A fitted model's guesses for materials that may not exist (not first-principles results).

| crystal | space group | case | method | energy cost of swapping two nearby atoms [eV] |
|---|---|---|---|---|
| Mg3Ru20P6 | Fm-3m, cubic | one magnesium and one ruthenium atom with their lattice sites swapped, charge: 0 | ML-DFT (r2SCAN) | 0.92 |
| Fe3TaC | R-3m | Ta and Fe on each other's sites, charge: 0 | ML-DFT (r2SCAN) | 1.37 |
| LiVO3 | Pnma | Li and V on each other's sites, charge: 0 | ML-r2SCAN+U | 2.55 |
| Al3O2F5 | P31c, trigonal | one fluorine and one oxygen atom with their lattice sites swapped, charge: 0 | ML-DFT (r2SCAN) | 0.61 |
| LiLaScTi5Pt2 | P321, trigonal | one lithium and one lanthanum atom with their lattice sites swapped, charge: 0 | ML-DFT (r2SCAN) | 1.01 |
| Fe2ZnAl | I4mm, tetragonal | one iron and one zinc atom with their lattice sites swapped, charge: 0 | ML-DFT (r2SCAN) | 0.15 |
| Na4CdGe2S7 | Cc, monoclinic | one sodium and one cadmium atom with their lattice sites swapped, charge: 0 | ML-DFT (r2SCAN) | 0.64 |
| BaAgBi | P63/mmc | Ag and Bi on each other's sites, charge: 0 | ML-r2SCAN+rVV10 | 2.10 |